Estimated by a model fitted to DFT

rutile SnO2 (P42/mnm), N on O's site next to interstitial Fe / ML-predicted HSE (remark: shallow levels aren't counted) / (+1/0) thermodynamic transition level above the valence band edge 2.63 eV
m-ZrO$_{2}$, Cu-on-Zr substitution adjacent to an In-on-Zr substitution / ML-estimated HSE / complex binding energy (positive if bound) for ($\mathrm{Cu_{Zr}}$-$\mathrm{In_{Zr}}$)$^{0}$ from $\mathrm{Cu_{Zr}}^{0}$ + $\mathrm{In_{Zr}}^{0}$ 0.99 eV
4H-SiC (P63mc), Al on C's site next to Sc on Si's site / surrogate HSE / complex binding energy (positive if bound) for ($\mathrm{Al_{C}}$-$\mathrm{Sc_{Si}}$)$^{+1}$ from $\mathrm{Al_{C}}^{+1}$ + $\mathrm{Sc_{Si}}^{0}$ 1.53 eV
GaN, Ag-on-Ga substitution adjacent to a Li-on-Ga substitution / surrogate HSE (remark: shallow levels aren't counted) / (-3/-4) thermodynamic transition level below the conduction band edge 0.28 eV